| compound | space group | system | method | remark | result |
|---|---|---|---|---|---|
| monolayer WS2 on Cu(111) | - | - | ML-r2SCAN+rVV10 | - | energy per unit area to separate the interface into unrelaxed slabs 0.83 J/m^2 |
| InAs | F-43m | In migration by the interstitial mechanism, charge: 3, path: the easiest | ML-r2SCAN+rVV10 on a learned potential's paths | - | migration energy ΔE<sub>m</sub> 0.74 eV |
| B2 LiTl(110) contact to orthorhombic Ag<sub>2</sub>GeO<sub>3</sub>(001) | - | - | ML-r2SCAN+rVV10 with HSE06 band edges | this method failed a lab check | barrier height Φ<sub>Bn</sub> -0.03 eV |
| a-S<sub>71</sub>Te<sub>18</sub>Ge<sub>11</sub> | - | - | ML-r2SCAN+rVV10 | a learned potential made the glass | Young's modulus 13.2 GPa |
| AuAsO4 | C2/c | (010) surface, from the bulk band edges | ML-HSE | - | ionization energy 9.34 eV |
| orthorhombic MgGeN<sub>2</sub>(010)/quartz-type AlAsO<sub>4</sub>(01-12) heterostructure | - | - | ML-r2SCAN+rVV10 with HSE06 band edges | - | valence band offset E<sub>v</sub>(MgGeN<sub>2</sub>) − E<sub>v</sub>(AlAsO<sub>4</sub>) 2.17 eV |
| SrBiS<sub>3</sub> | P2<sub>1</sub>/c | - | ML-r2SCAN+rVV10 | - | G-modulus 21.7 GPa |
| body-centered cubic K(100) contact to CrVO4-type InVO<sub>4</sub>(011) | - | - | ML-r2SCAN+rVV10 with HSE06 band edges | this method failed a lab check | barrier height Φ<sub>Bn</sub> 0.71 eV |
| MgNb2O6 | Pbcn | interstitial Te, in the growth that favours it most | ML-r2SCAN with HSE06 band edges | further charges may be stable | formation energy for E<sub>F</sub> in the middle of the band gap 3.48 eV |
| a-S<sub>47</sub>Na<sub>22</sub>Ga<sub>17</sub>Te<sub>14</sub> | - | - | ML-r2SCAN with HSE06's shift | a learned potential made the glass; this method failed a lab check | predicted E<sub>Tauc</sub> 1.58 eV |
| Fd-3m Co3O4(100) on P63/mmc MnTe(10-10) | - | - | ML-r2SCAN+rVV10 | this method failed a lab check | work of separation per unit area 1.75 J/m^2 |
| a-B<sub>2</sub>O<sub>3</sub>-TiO<sub>2</sub> (molar ratio 92.3:7.7) | - | - | ML-r²SCAN | a learned potential made the glass | zero-frequency dielectric constant 3.81 |
| K in an hcp Co matrix (T = 450 K) | - | - | ML-r²SCAN | - | ΔG<sub>seg</sub> at grain boundaries -1.76 eV |
| NbSe<sub>2</sub> contact to 1L-MoS<sub>2</sub> | - | - | ML-r2SCAN+rVV10 with HSE06 band edges | this method failed a lab check | barrier height Φ<sub>Bn</sub> 1.42 eV |
| ordered Hg<sub>0.625</sub>Zn<sub>0.375</sub>S | I-4m2 | (001)-oriented surface | an ML model of the study of adsorption in HSE06 (starting from r2SCAN's structures) | - | HSE06 ΔE<sub>ads</sub>(H) 0.79 eV |
| pyrite-type PtAs<sub>2</sub>(100) on a cubic GaAs(110) substrate | - | - | ML-r2SCAN+rVV10 | this method failed a lab check | work of separation per unit area 1.24 J/m^2 |
| cubic TiW(110) [bcc (110)] contact to hexagonal BN(0001) | - | - | ML-r2SCAN+rVV10 with HSE06 band edges | this method failed a lab check | barrier height Φ<sub>Bn</sub> 2.18 eV |
| a-Te<sub>71</sub>Sn<sub>29</sub> | - | - | ML-r²SCAN | a learned potential made the glass | zero-frequency dielectric constant 41.8 |
| La2NiPt3Sb4 | P-4m2 | - | ML-r²SCAN | - | formation energy -0.92 eV per atom |
| GaAl<sub>2</sub>Sb<sub>3</sub> | Cc | Ru<sub>Ga</sub> | ML-r2SCAN+rVV10 with HSE06 band edges | further charges may be stable | (0/-) charge transition level above the VBM 0.78 eV |
| Ni5Co(BaO4)6 | R3 | - | ML-HSE | - | predicted VBM–CBM gap 2.19 eV |
| NiRhIr | C2/m | (010)-oriented surface | ML-r²SCAN | - | electron work function 4.95 eV |
| LiBaPuO<sub>5</sub> | C2/c | - | ML-r2SCAN+U | - | G-modulus 28.6 GPa |
| Cs<sub>2</sub>Li<sub>2</sub>CuGaSe<sub>4</sub> | C222 | at 300 K | ML-r²SCAN | - | lattice contribution to thermal conductivity in the isotopically pure limit 1.18 W/(m K) |